Machine-learning estimates, not calculations

compound  method  remark  result
Pm-3m TiTc(111) on P63/mmc Na3As(10-10)  estimated r2SCAN+rVV10  this method failed a lab check: work of separation  ideal work of separation (W$_{sep}$) 1.2 J/m^2
P42/mnm IrO2(110) on P42/mnm MgF2(100)  estimated r2SCAN+rVV10  this method failed a lab check: work of separation  ideal work of separation (W$_{sep}$) 0.8 J/m^2
As$_{2}$O$_{5}$(110) with a TaSi$_{2}$(0001) overlayer  estimated r2SCAN+rVV10  this method failed a lab check: work of separation  ideal work of separation (W$_{sep}$) 3 J/m^2
V-terminated V$_{3}$Si(111)–Nb(110) interface  estimated r2SCAN+rVV10  this method has passed no lab check, and failed one on pairs that react  separation work 4.3 J/m^2
C2/c BiVO4(010) on Fm-3m NaF(100)  estimated r2SCAN+rVV10  -  ideal work of separation (W$_{sep}$) 0.4 J/m^2
La$_{2}$Si$_{2}$O$_{7}$(001) with a MoN(10$\bar{1}$0) overlayer  estimated r2SCAN+rVV10  this method failed a lab check: work of separation  ideal work of separation (W$_{sep}$) 1.6 J/m^2
hexagonal CdSe(10$\bar{1}$0) with a NbB(010) overlayer  estimated r2SCAN+rVV10  this method failed a lab check: work of separation  ideal work of separation (W$_{sep}$) 2 J/m^2
Cu$_{3}$Sn(021) with a ThIr$_{5}$(10$\bar{1}$0) overlayer  estimated r2SCAN+rVV10  -  ideal work of separation (W$_{sep}$) 3.6 J/m^2
I4/mcm W5Si3(100) on I4/m Ta4N5(001)  estimated r2SCAN+rVV10  -  ideal work of separation (W$_{sep}$) 2.4 J/m^2
Ca(001) on MgB-ended MgB2(10−14) (aluminium diboride structure)  estimated r2SCAN+rVV10  this method has passed no lab check, and failed one on pairs that react  separation work 1.9 J/m^2
LiZn(110) with a CuAu(101) overlayer  estimated r2SCAN+rVV10  -  ideal work of separation (W$_{sep}$) 2.8 J/m^2
R-3m RbNdSe2(0001) on P63/mmc MoSe2(0001)  estimated r2SCAN+rVV10  -  ideal work of separation (W$_{sep}$) 0.3 J/m^2
SrSnO$_{3}$(010) with a SrO(100) overlayer  estimated r2SCAN+rVV10  -  ideal work of separation (W$_{sep}$) 1.1 J/m^2
BP(110) with a ZnF$_{2}$(100) overlayer  estimated r2SCAN+rVV10  -  ideal work of separation (W$_{sep}$) 2.6 J/m^2
Nb$_{5}$Ge$_{3}$(101) with a BaAg$_{2}$(011) overlayer  estimated r2SCAN+rVV10  -  ideal work of separation (W$_{sep}$) 1.7 J/m^2
HfH$_{2}$(112) with a Hf$_{3}$Si$_{2}$(110) overlayer  estimated r2SCAN+rVV10  -  ideal work of separation (W$_{sep}$) 3 J/m^2